Machine-learning estimates, not calculations

{"formula": "Pm-3m NiAl(110) on I41/amd Mo2N(100)", "xc": "ML-r²SCAN+rVV10", "work of separation [J/m^2]": 3.05}